Approximate values from a learned model for possibly hypothetical materials (not first-principles results):

Formula	Symmetry	System	Method	Remark	E(+/0) - E_VBM [eV]
BS2 (boron disulfide)	No. 14	N_S	ML-DD-RSH-CAM	further charges may be stable	0.78
AgCdInS3	No. 8	Gd_Cd	ML-r2SCAN+rVV10 with HSE06 band edges	further charges may be stable; 4f levels left out	1.23